hexagonal Ta₂GaC(0001)/orthorhombic CsS(101) by ML-r²SCAN+rVV10 with HSE06 band edges (remark: this method failed a lab check) => electron barrier 1.87 eV
I4/mcm Pt3Ge(112) on Fm-3m ZrO2(111) by ML-r²SCAN+rVV10 with HSE06 band edges (remark: this method failed a lab check) => electron barrier 1.90 eV
P63/mmc RhTe(10-11) on P-1 HfZrO4(001) [baddeleyite (001)], fit 2 by ML-r²SCAN+rVV10 with HSE06 band edges (remark: this method failed a lab check) => electron barrier 1.83 eV
hexagonal NbSi₂(0001)/trigonal La₂O₂S(0001) by ML-r²SCAN+rVV10 with HSE06 band edges (remark: this method failed a lab check) => electron barrier 1.09 eV
body-centered cubic V(110)/chalcopyrite AgGaTe₂(110) by ML-r²SCAN+rVV10 with HSE06 band edges (remark: this method failed a lab check) => electron barrier 0.11 eV
rhombohedral NiS(10-11)/monoclinic Te₂O₅(001) by ML-r²SCAN+rVV10 with HSE06 band edges (remark: this method failed a lab check) => electron barrier 0.51 eV
pyrochlore Bi₂Ru₂O₇(111)/anosovite-type Ta₃N₅(001) by ML-r²SCAN+rVV10 with HSE06 band edges (remark: this method failed a lab check) => electron barrier 0.99 eV
hexagonal NiAs(10-10)/scheelite HfGeO₄(001) by ML-r²SCAN+rVV10 with HSE06 band edges (remark: this method failed a lab check) => electron barrier 2.19 eV